{"formula": "P63/mmc Re(0001) on Fm-3m Be2C(111)", "xc": "ML-r2SCAN+rVV10", "remark": "this method failed a lab check", "work of separation [J/m2]": 2.27}
{"formula": "Pnma PtGe(101) on P4/mbm Ta3B2(110)", "xc": "ML-r2SCAN+rVV10", "remark": "this method failed a lab check", "work of separation [J/m2]": 4.37}
{"formula": "Fm-3m BaSe(100) on F-43m GaN(110)", "xc": "ML-r2SCAN+rVV10", "remark": "this method failed a lab check", "work of separation [J/m2]": 0.72}
{"formula": "fcc Au(110) with a bcc Ta(100) overlayer, coincidence cell 3", "xc": "ML-r2SCAN+rVV10", "remark": "this method failed a lab check", "work of separation [J/m2]": 4.24}
{"formula": "β-Mg₂V₂O₇(001) with a bcc Mo(110) overlayer", "xc": "ML-r2SCAN+rVV10", "remark": "this method failed a lab check", "work of separation [J/m2]": 1.86}
{"formula": "cubic C(110) with a rhombohedral RbLaO₂(0001) overlayer", "xc": "ML-r2SCAN+rVV10", "remark": "this method failed a lab check", "work of separation [J/m2]": 0.48}
{"formula": "monoclinic NbSb₂(20-1) with an orthorhombic HfSi(110) overlayer", "xc": "ML-r2SCAN+rVV10", "remark": "this method failed a lab check", "work of separation [J/m2]": 1.86}
{"formula": "tetragonal CuInS₂(103) with a fcc Cu(111) overlayer, coincidence cell 2", "xc": "ML-r2SCAN+rVV10", "remark": "this method failed a lab check", "work of separation [J/m2]": 1.62}
{"formula": "Fm-3m TaN(100) on P-3m1 Ti2O(01-11)", "xc": "ML-r2SCAN+rVV10", "remark": "this method failed a lab check", "work of separation [J/m2]": 3.25}
{"formula": "cubic SrF₂(110) with a cubic TiN(100) overlayer", "xc": "ML-r2SCAN+rVV10", "remark": "this method failed a lab check", "work of separation [J/m2]": 0.63}
{"formula": "orthorhombic TiGe₂(111) with a TaN(11-20) (P-6m2) overlayer", "xc": "ML-r2SCAN+rVV10", "remark": "this method failed a lab check", "work of separation [J/m2]": 2.75}
{"formula": "tetragonal SnO₂(110) with a β-TeO₃(01-12) overlayer, coincidence cell 3", "xc": "ML-r2SCAN+rVV10", "remark": "this method failed a lab check", "work of separation [J/m2]": 1.92}
{"formula": "tetragonal BaTiO₃(110) with a rock-salt NaI(100) overlayer", "xc": "ML-r2SCAN+rVV10", "remark": "this method failed a lab check", "work of separation [J/m2]": 0.57}
{"formula": "tetragonal InGaSb₂(100) [zincblende (110)] with a trigonal ZrS₂(0001) overlayer", "xc": "ML-r2SCAN+rVV10", "remark": "this method failed a lab check", "work of separation [J/m2]": 0.23}
{"formula": "K₂TeCl₆(111) (Fm-3m) with a trigonal MgBr₂(0001) overlayer", "xc": "ML-r2SCAN+rVV10", "remark": "this method failed a lab check", "work of separation [J/m2]": 0.20}
{"formula": "fcc Cu(100) with a cubic TiN(100) overlayer, coincidence cell 3", "xc": "ML-r2SCAN+rVV10", "remark": "this method failed a lab check", "work of separation [J/m2]": 1.77}
{"formula": "P-3m1 Mg3Sb2(10-11) on C2/c Ta2O5(100)", "xc": "ML-r2SCAN+rVV10", "remark": "this method failed a lab check", "work of separation [J/m2]": 0.83}
{"formula": "cubic Ge(111) with a cubic YNiBi(110) overlayer", "xc": "ML-r2SCAN+rVV10", "remark": "this method failed a lab check", "work of separation [J/m2]": 1.89}
{"formula": "cubic InP(110) with an orthorhombic ZrGeTe₄(010) overlayer", "xc": "ML-r2SCAN+rVV10", "remark": "this method failed a lab check", "work of separation [J/m2]": 0.30}
{"formula": "cubic Ti₂C(111) with an orthorhombic Ta₃N₅(001) overlayer", "xc": "ML-r2SCAN+rVV10", "remark": "this method failed a lab check", "work of separation [J/m2]": 4.40}
{"formula": "chalcopyrite AgAlTe₂(110) with a tetragonal NbPd₃(001) overlayer, coincidence cell 3", "xc": "ML-r2SCAN+rVV10", "remark": "this method failed a lab check", "work of separation [J/m2]": 2.19}
{"formula": "monoclinic LaVO₄(010) with a cubic ZrRu(110) overlayer", "xc": "ML-r2SCAN+rVV10", "remark": "this method failed a lab check", "work of separation [J/m2]": 1.70}
{"formula": "Fd-3m PrMg2(111) on Pcca BiGaO3(010)", "xc": "ML-r2SCAN+rVV10", "remark": "this method failed a lab check", "work of separation [J/m2]": 2.79}
{"formula": "tetragonal CuAl₂(101) with a C15 PrMg₂(100) overlayer", "xc": "ML-r2SCAN+rVV10", "remark": "this method failed a lab check", "work of separation [J/m2]": 2.27}
{"formula": "orthorhombic SrH₂(001) with a cubic BaSe(100) overlayer", "xc": "ML-r2SCAN+rVV10", "remark": "this method failed a lab check", "work of separation [J/m2]": 0.56}
{"formula": "hexagonal Nb₅N₆(0001) with a cubic Ir(110) overlayer", "xc": "ML-r2SCAN+rVV10", "remark": "this method failed a lab check", "work of separation [J/m2]": 3.82}
{"formula": "rhombohedral Bi(01-15) with a tetragonal Hf₂Si(211) overlayer", "xc": "ML-r2SCAN+rVV10", "remark": "this method failed a lab check", "work of separation [J/m2]": 1.70}
{"formula": "orthorhombic LaOS(110) with a PbFCl-type CaHBr(001) overlayer, coincidence cell 2", "xc": "ML-r2SCAN+rVV10", "remark": "this method failed a lab check", "work of separation [J/m2]": 0.26}
{"formula": "rock-salt MgO(100) with a hexagonal BeO(11-20) overlayer, coincidence cell 2", "xc": "ML-r2SCAN+rVV10", "remark": "this method failed a lab check", "work of separation [J/m2]": 0.95}
{"formula": "hexagonal ZnO(11-20) with a hexagonal GaS(0001) overlayer, coincidence cell 2", "xc": "ML-r2SCAN+rVV10", "remark": "this method failed a lab check", "work of separation [J/m2]": 0.39}
{"formula": "orthorhombic ZrGeTe₄(010) with a cubic TiN(100) overlayer, coincidence cell 2", "xc": "ML-r2SCAN+rVV10", "remark": "this method failed a lab check", "work of separation [J/m2]": 0.62}
{"formula": "tetragonal GeO₂(100) with a tetragonal Cu₂HgGeS₄(001) overlayer", "xc": "ML-r2SCAN+rVV10", "remark": "this method failed a lab check", "work of separation [J/m2]": 0.38}